Surrogate-model predictions

At the ML-predicted r2SCAN+rVV10 level, Ba3SnO(100)/Nb3Te(110) shows a work of separation of 2.14 J m⁻². According to ML-predicted r2SCAN+rVV10, Bi(01-12)/SnTe(110) (remark: this method failed a lab check: work of separation) has a work of separation of 0.44 J m⁻². According to ML-predicted r2SCAN+rVV10, Hf3Ge2(110)/Sr3BiN(110) (remark: this method failed a lab check: work of separation) has a work of separation of 1.38 J m⁻². At the ML-predicted r2SCAN+rVV10 level, I4/mmm Rb2HgO2(001) on Pm-3m BaZrO3(110) shows a work of separation of 0.31 J m⁻².